Output of a DFT surrogate for materials that may not exist (not first-principles results)

ML-r2SCAN+rVV10 predicts that La3AlTe2 in P-43m has a magnetic moment of 0.000 μ_B/atom.
ML-DFT-r2SCAN predicts that Pm3Hf2Tl4BO12 in R-3m has a lower limit of lattice thermal conductivity of 0.716 W/(m·K).
ML-DFT-r2SCAN predicts that La8Ba7O19 in C2/c has a hole density-of-states effective mass of 4.4 mₑ.
ML-r2SCAN+rVV10 with HSE06 band edges gives NiMnSb(100) (F-43m)/BaS3(100) (P-42_1m), lattice match 2 (remark: this method failed a lab check) a Schottky barrier Φp of 1.29 eV.
ML-DFT-r2SCAN predicts that Hf3Cu2Al4 in C2/m has an imaginary part of the interband dielectric function at 5 eV of 11.9.
ML-r2SCAN+rVV10 gives rubidium selenide in Fm-3m (for T = 300 K) a phonon thermal conductivity (κph) of 2.43 W/(m·K).
ML-r2SCAN shifted to the HSE06 gap with spin–orbit coupling gives CaRhF6 in C2/m a constringence of 17.4.
ML-r2SCAN+rVV10 predicts that aluminum telluride in Imm2 (for T = 300 K) has a four-phonon percentage of the total scattering rate of heat-carrying phonons of 14.8.